Calculated results with some random noise added

When interstitial Sn diffusion in GaAs (+2 charge state) is calculated with approximate HSE, the migration barrier for 3D percolation is 1.43 eV. When interstitial Co diffusion in CdTe (+2 charge state, unpaired electrons: 3) is calculated with approximate r²SCAN, the migration barrier for 3D percolation is 0.26 eV. We ran approximate r²SCAN on interstitial Sn diffusion in monoclinic ZrO2 (neutral) and found that its E_mig along [1 0 1] is 2.25 eV. When interstitial Sb diffusion in ZnTe (+1 charge state) is calculated with approximate r²SCAN, the migration barrier for 3D percolation is 0.79 eV. We ran approximate HSE on vacancy-assisted diffusion of substitutional C on Si sites in Si (neutral, unpaired electrons: 2) (remark: If the spin changes on the way, to 0 unpaired electrons, the barrier in r2SCAN could be as low as 2.46 eV; If the spin changes on the way, to 0 unpaired electrons, the barrier in HSE06 could be as low as 2.37 eV) and found that its migration barrier for 3D percolation is 2.95 eV. When interstitial Ga diffusion in rhombohedral LaAlO3 (+1 charge state) is calculated with approximate r²SCAN, the migration barrier for 3D percolation is 0.51 eV. When interstitial Pt diffusion in bixbyite Sc2O3 (+2 charge state) is calculated with approximate HSE, the migration barrier for 3D percolation is 2.08 eV. We ran approximate r²SCAN on interstitial Al diffusion in diamond-cubic C (+3 charge state) and found that its migration barrier for 3D percolation is 1.54 eV. When In migration by the vacancy mechanism in Ir (Fm-3m) (fcc, on Ir's site, paired with a vacancy of Ir) is calculated with approximate r²SCAN, the migration barrier for 3D percolation is 2.85 eV. When interstitial Ni diffusion in rutile TiO2 (+2 charge state, unpaired electrons: 2) is calculated with approximate HSE (remark: By the program's test, r2SCAN's top is a crossing of two electronic states, and not a smooth saddle), the E_mig along [0 0 1] is 0.81 eV. We ran approximate HSE on vacancy-assisted diffusion of substitutional S on O sites in polar orthorhombic HfO2 (neutral) (remark: At the highest saddle the closed shell isn't the lowest electronic state) and found that its E_mig along [1 0 0] is 2.76 eV. We ran approximate r²SCAN on Cl migration by the vacancy mechanism in Al2O3 (R-3c) (corundum, on O's site, paired with a vacancy of O, charge +3) and found that its migration barrier for 3D percolation is 1.85 eV.